{"formula": "SnTi₂O₆", "sg": "C2/c", "case": "Mg at an interstitial site", "xc": "an ML model of the study of a defect (r2SCAN, against HSE06's band edges)", "remark": "further charges may be stable", "defect's formation energy in mid-gap, under the growth that favours it [eV]": -1.02}